Estimates, from a fitted model

# ML-estimated volume per atom [Å³]
CsTi3Br3Cl4: 26.8
Bi2MoO10S2: 13.82
Ca3Cu4Bi2O10 (calcium copper bismuth oxide): 13.28
CaNdF6 (calcium neodymium fluoride): 13.62
Sr2CoSbO6 (Fm-3m, No. 225): 12.21
K3Nd(PO4)2: 14.67
La3W(FO2)3: 14.05
CaY2O4 (calcium yttrium oxide): 13.82
Na2Mn2CuO6 (sodium manganese copper oxide) (Cmce, No. 64): 11.72
MnSiHPbO5: 11.74
LiGeF5 (P21/c, No. 14): 11.87
RbSmZnS3 (Cmcm): 26.1
Ni2NF (Pna21, No. 33): 10.05
LiSr2ReO6: 12.24
Er2Tm2CdCoGe4: 20.2
CuH8C4SeClO: 10.98
SmEuTiSe3: 24.4
DyGeBiO5: 13.85
H8C2SCl2O3 (C2, No. 5): 11.32
Sr6Zn2Cu3Mo5O26: 13.68
Na2Ca2Be3F12: 11.92
CoAg2SnSe4 (cobalt silver tin selenide): 25.3
ZrW3O8 (zirconium tungsten oxide): 11.18
Co-Mn compound Co0.9Mn0.1: 11.47